Estimated by a model fitted to DFT

We ran estimated r2SCAN on N(i) with charge -3 in BAs (F-43m) (zinc-blende) and found that its migration energy is 1.88 eV.
When As_i, q = +5 in LiTaO3 (R3c) (rhombohedral) is calculated with ML-r2SCAN, the kinetic barrier to long-range diffusion is 3.06 eV.
When the +2 state of Pt interstitial in ZnSe (F-43m) (zinc-blende) is calculated with ML-r2SCAN, the energy barrier for diffusion (excluding formation) is 0.75 eV.
We ran ML-estimated r2SCAN on Sc hopping via vacancies in Nb (Im-3m) (bcc, on Nb's site, paired with a vacancy of Nb) and found that its migration barrier is 1.03 eV.
When the N interstitial with charge 0 in BeO (P63mc) (wurtzite) is calculated with ML-predicted r2SCAN, the migration barrier is 1.73 eV.
When Hf hopping via vacancies in Ge (Fd-3m) (diamond-cubic, on Ge's site, paired with a vacancy of Ge, charge -1) is calculated with estimated HSE06, the diffusion barrier is 1.7 eV.
When Cr interstitial with charge 0 in ZrO2 (tetragonal) is calculated with ML-predicted r2SCAN, the activation energy for migration is 1.88 eV.
When interstitially diffusing As carrying total charge -1 in YOF (rhombohedral) is calculated with ML-predicted HSE06, the energy barrier for diffusion (excluding formation) is 1.16 eV.
We ran ML-predicted r2SCAN on Re in interstitial configuration with charge +2 in Hf0.5Zr0.5O2 in hafnia's polar orthorhombic form, with Hf and Zr in alternate (001) planes and found that its migration enthalpy is 2.44 eV.
When Zn migration by the vacancy mechanism in SiC (F-43m) (3C, on Si's site, paired with a vacancy of Si, charge +2) is calculated with ML-HSE06, the migration energy is 4.93 eV.
We ran surrogate r2SCAN on Hf migration by the vacancy mechanism in ZnS (F-43m) (zinc-blende, on Zn's site, paired with a vacancy of Zn, charge -2) and found that its energy barrier for diffusion (excluding formation) is 1.61 eV.
When substitutional La on the Ga sublattice diffusing with a Ga vacancy with charge -3 in Ga2O3 (C2/m) (β-phase) is calculated with ML-r2SCAN, the migration barrier is 2.34 eV.